Estimated by a model fitted to DFT

aluminum oxide Al<sub>2</sub>O<sub>3</sub> in #167, migration of the Co interstitial, corundum, q = +2 | ML-r2SCAN | migration barrier: 3.19 eV
beta-Si3N4 in P63/m, vacancy of Si next to interstitial Li | estimated HSE06 | binding energy (positive if they attract) (v_Si(-2) + Li_i(+1) → v_Si–Li_i(-1)): 3.12 eV